# Approximate values from a learned model for materials that may not exist (not simulated directly)

1. SrYAgTe3 in Cmcm, orthorhombic: ML-r2SCAN + spin-orbit coupling valence-band linear Rashba/Dresselhaus spin-splitting coefficient 0.0000 eV Å
2. Ge2SeS in P2_1/m, monoclinic, for T = 300 K: ML-r2SCAN+rVV10 frequency ω at which the normalized cumulative κL reaches 90% 111 cm^-1
3. (010)-oriented Sr4RhPO8 surface in Cmmm, orthorhombic: ML-r2SCAN meta-GGA predicted energy gap at the surface 1.07 eV
4. Ni3Si2O5(OH)4 in P31m: ML-r2SCAN+U+rVV10 shifted to the HSE06 gap refractive index nc at 589 nm 1.68